Machine-learning estimates for possibly hypothetical materials (not simulated directly):

At the ML-r²SCAN level, a dilute Te impurity in beta-Hf shows a heat of solution from its element of -0.47 eV.

According to ML-r²SCAN, Ir1 Nd2 Os3 (Pca21) (remark: 4f levels left out) has a predicted band gap of 0.00 eV.

According to ML-r²SCAN, amorphous Sb72Zn21Ga7 oxide (remark: a learned potential made the glass) has a static dielectric constant of 14.4.

According to ML-HSE, Al2 B1 La1 O6 (C2/c) has a predicted band gap of 6.13 eV.